Machine-learning estimates, not calculations

TaN(10-10) [P-6m2] with a PtSn2(110) [Fm-3m] overlayer
functional: surrogate r²SCAN+rVV10
work of separation (WoS): 0.8 J m⁻²

BaI2(001) [Pnma] with a CaSb2O6(11-20) [P-31m] overlayer
functional: surrogate r²SCAN+rVV10
work of separation (WoS): 0.7 J m⁻²